# Estimates from a network trained on simulations (not first-principles results)

[ML-r²SCAN+rVV10 with HSE06 band edges] fcc Co(100) on an YScO3(001) substrate (remark: this method failed a lab check): electron barrier = 2.85 eV
[ML-r²SCAN+rVV10] amorphous WO3 (remark: a learned potential made the glass): Young's modulus = 39.6 GPa
[ML-r²SCAN+rVV10] CuPS2 [#62], (015) surface: surface energy = 0.34 J/m²
[ML-HSE06] Na4FeRhO6 [#5]: estimated band gap = 1.07 eV
[ML-r²SCAN] NaCd4V3O12 [#122]: estimated band gap = 3.15 eV
[ML-r²SCAN] MgTa4Rh5 [#123]: plasma frequency = 5.90 eV
[ML-r²SCAN+D3] amorphous Al12Ge8In7Te73 (remark: a learned potential made the glass): estimated gap without tail states = 1.03 eV
[ML-r²SCAN+rVV10] Cs5Li2PoBr6Cl5 [#4]: hole mass = 7.5 m_e
[ML-HSE06] Ag2ZnMnO4 [#13]: electronic permittivity = 6.50
[ML-r²SCAN+rVV10] In3AlS4 [#121]: formation energy = -0.73 eV per atom
[ML-r²SCAN] YMgAgAs2 [P3m1]: electronic permittivity by r2SCAN = 12.2
[ML-r²SCAN+rVV10] single-layer GaSe/PdTe2: unrelaxed work of separation = 0.25 J/m²
[ML-rev-vdW-DF2] Ca2Sb2Te3 [C2/c]: formation energy = -0.89 eV per atom
[ML-r²SCANh] K4Li4Mo3Se7 [#225]: electronic permittivity = 5.22
[ML-r²SCAN+rVV10 with HSE06 band edges] single-layer HfSe2/PtTe2 (remark: this method failed a lab check): electron barrier = 0.22 eV
[ML-r²SCAN with HSE06 band edges] BaO (barium monoxide) [#194], fluorine on the oxygen site (remark: further charges may be stable): transition level above valence band (+1/0) = 3.79 eV
[ML-r²SCAN] Zr4AuGaC2 [#187]: bulk modulus = 143 GPa
[ML-r²SCAN] Ti2WGa [#225], tungsten–titanium anti-site defect pair, charge: 0: energy to exchange two nearby atoms = 0.39 eV
[ML-r²SCAN] Mg3Zr6Al2Zn12 [#20]: estimated band gap = 0.00 eV
[ML-rev-vdW-DF2] (XeF2)(N2O4) [P-1]: formation energy = -0.37 eV per atom
[ML-r²SCAN+rVV10 with HSE06 band edges] VH2(111) on a Ca3Ti2O7(100) substrate (remark: this method failed a lab check): electron barrier = 0.61 eV
[ML-r²SCAN] SrPd4As2 [#136]: bulk modulus = 121 GPa
[ML-PBEsol] CrIr10PdRu4 [#42]: formation energy = -0.05 eV per atom
[ML-r²SCAN+rVV10] amorphous Al0.62Si0.38O0.99N0.47 (remark: a learned potential made the glass): density = 2.98 g/cm³